ML estimates for materials that may not exist

ML-r²SCAN+rVV10 gives monoclinic Bi1 O2 Rb1 (C2/c) an effective hole mass of 1.94 mₑ.
ML-r²SCAN+rVV10 predicts that orthorhombic Be1 K4 Po5 Pt2 (Pmn21) has an effective hole mass of 0.70 mₑ.
ML-DFT-r2SCAN gives monoclinic Ca1 I1 O2 P1 (P21/m) an effective hole mass of 0.98 mₑ.
ML-r²SCAN+rVV10 predicts that monoclinic As1 Mn2 P1 S6 (C2/m) has an effective hole mass of 1.65 mₑ.
ML-DFT-r2SCAN gives orthorhombic Cl5 In1 Sr1 (Immm) an effective hole mass of 2.44 mₑ.
ML-DFT-r2SCAN gives cubic C2 Cs4 Li4 O9 Sr1 (P213) an effective hole mass of 23.1 mₑ.
ML-DFT-r2SCAN predicts that orthorhombic Ca2 O4 Sn1 (P21212) has an effective hole mass of 6.6 mₑ.
ML-r²SCAN+U+rVV10 gives trigonal Cl6 Hf1 V1 (P-31c) an effective hole mass of 39 mₑ.